Machine-learning estimates, not calculations

Pnma NiSi(111) on C2/m CuAl(001) was studied in estimated r²SCAN+rVV10, where its ideal work of separation equals 3.41 J/m².
Within estimated r²SCAN+rVV10, Pm-3m YZn(110) on R-3m BaSiF6(10-10) (remark: this method failed a lab check: work of separation) is found to have an ideal work of separation of 0.53 J/m².
Within estimated r²SCAN+rVV10, Amm2 BaTiO3(100) on Fd-3m ZnCr2O4(100) is found to have an ideal work of separation of 2.08 J/m².
Within estimated r²SCAN+rVV10, Fm-3m Cu (110) grown on F-43m TiCoSb (110) (remark: this method failed a lab check: work of separation) is found to have an ideal work of separation of 2.61 J/m².
Within estimated r²SCAN+rVV10, Im-3m Ta(110) on I4/mmm Ca4As2O(001) (remark: this method failed a lab check: work of separation) is found to have an ideal work of separation of 1.42 J/m².
I4/mcm V5Si3 (110) grown on P213 RuSi (110) was studied in estimated r²SCAN+rVV10 (remark: this method failed a lab check: work of separation), where its ideal work of separation equals 4.42 J/m².
Within estimated r²SCAN+rVV10, I41/a AgTcO4(112) on R-3m CdCl2(0001) is found to have an ideal work of separation of 0.23 J/m².
Fm-3m Fe3Al(110) on Pm-3m BaSnO3(110) was studied in estimated r²SCAN+rVV10 (remark: this method failed a lab check: work of separation), where its ideal work of separation equals 2.73 J/m².
P4/mmm TaRu (110) grown on P63mc BeO (11-20) was studied in estimated r²SCAN+rVV10 (remark: this method failed a lab check: work of separation), where its ideal work of separation equals 1.42 J/m².
Within estimated r²SCAN+rVV10, P63/mmc Ru (0001) grown on Fd-3m Bi2Ir2O7 (100) is found to have an ideal work of separation of 1.96 J/m².
Pm-3m ScRh3(100) on I4/mmm Ca4Bi2O(001) was studied in estimated r²SCAN+rVV10 (remark: this method failed a lab check: work of separation), where its ideal work of separation equals 1.81 J/m².
P63/mmc Ta2GaC (0001) grown on I41/amd Sn (110) was studied in estimated r²SCAN+rVV10, where its ideal work of separation equals 3.2 J/m².